Estimates for ideal, clean interfaces

* Ir(001) on RhSi(001) (FeSi structure): ML-predicted r2SCAN+rVV10 (remark: this method has passed no lab check, and failed one on pairs that react) work of separation 4.16 J/m²
* NaCl(100) [Fm-3m]/FeS2(100) [Pa-3] interface: ML-predicted r2SCAN+rVV10 work of separation 0.5 J/m²
* Mo2C(010) [Pbcn]/W(100) [Im-3m] interface: ML-predicted r2SCAN+rVV10 work of separation 5.5 J/m²
* VB2(10-12) [P6/mmm]/ZnAl2Te4(100) [I-4] interface: ML-predicted r2SCAN+rVV10 (remark: this method failed a lab check: work of separation) work of separation 1.44 J/m²
* Na(110) in contact with TaN-terminated Ta2N(10−11): ML-predicted r2SCAN+rVV10 (remark: this method has passed no lab check, and failed one on pairs that react) work of separation 1.17 J/m²
* CaMg2Bi2(0001) [P-3m1]/KLaTe2(10-11) [R-3m] interface: ML-predicted r2SCAN+rVV10 work of separation 0.42 J/m²
* NiSi2(111) [Fm-3m]/CoF2(110) [P42/mnm] interface: ML-predicted r2SCAN+rVV10 (remark: this method failed a lab check: work of separation) work of separation 1.06 J/m²
* Al(111) in contact with PdSi(111): ML-predicted r2SCAN+rVV10 (remark: this method has passed no lab check, and failed one on pairs that react) work of separation 2.29 J/m²